These calculated values have been blurred a little, so none is exact

- baddeleyite-type hafnium oxide, substitutional Ca impurity at the Hf site adjacent to a substitutional Si impurity at the Hf site (Ca<sub>Hf</sub>–Si<sub>Hf</sub>): approximate DFT-HSE06 (remark: some electrons of Ca_Hf–Si_Hf(-3) may be the host's own; some electrons of Ca_Hf–Si_Hf(-4) may be the host's own; Ca_Hf–Si_Hf(-4) may not be converged) (4-/3-) defect level above the top of the valence band 5.43 eV
- w-aluminum nitride, substitutional Ge impurity at the Al site adjacent to a substitutional Si impurity at the Al site (Ge<sub>Al</sub>–Si<sub>Al</sub>): approximate DFT-HSE06 (0/2+) defect level above the top of the valence band 4.08 eV